{"formula": "a-SiO2 covered by AlBe", "xc": "ML-r²SCAN", "remark": "a learned potential made the glass; this method failed a lab check", "effective work function [eV]": 3.84}
{"formula": "a-HfO2 covered by crystalline WMoC2, with 7 interfacial O atoms per nm²", "xc": "ML-r²SCAN", "remark": "a learned potential made the glass; this method failed a lab check", "effective work function [eV]": 4.52}
{"formula": "Y3Au on amorphous Al2O3 with 4.5 O/nm² between them", "xc": "ML-r²SCAN", "remark": "a learned potential made the glass; this method failed a lab check", "effective work function [eV]": 3.28}
{"formula": "a-Al2O3 covered by crystalline TaC", "xc": "ML-r²SCAN", "remark": "a learned potential made the glass; this method failed a lab check", "effective work function [eV]": 3.80}
{"formula": "a-ZrO2 covered by Ni3Nb", "xc": "ML-r²SCAN", "remark": "a learned potential made the glass; this method failed a lab check", "effective work function [eV]": 4.23}
{"formula": "HfAl on amorphous HfO2", "xc": "ML-r²SCAN", "remark": "a learned potential made the glass; this method failed a lab check", "effective work function [eV]": 3.59}
{"formula": "a-HfSiO4 covered by Ni3Ca", "xc": "ML-r²SCAN", "remark": "a learned potential made the glass; this method failed a lab check", "effective work function [eV]": 3.77}
{"formula": "a-HfO2 covered by LuW", "xc": "ML-r²SCAN", "remark": "a learned potential made the glass; this method failed a lab check", "effective work function [eV]": 3.33}
{"formula": "a-SiO2 covered by Be3Ir", "xc": "ML-r²SCAN", "remark": "a learned potential made the glass; this method failed a lab check", "effective work function [eV]": 3.86}
{"formula": "crystalline Ti3AlN4 on amorphous HfSiO4", "xc": "ML-r²SCAN", "remark": "a learned potential made the glass; this method failed a lab check", "effective work function [eV]": 3.85}
{"formula": "a-ZrO2 covered by largely disordered LaZr", "xc": "ML-r²SCAN", "remark": "a learned potential made the glass; this method failed a lab check", "effective work function [eV]": 3.53}
{"formula": "a-ZrO2 covered by crystalline Ta3Al", "xc": "ML-r²SCAN", "remark": "a learned potential made the glass; this method failed a lab check", "effective work function [eV]": 3.70}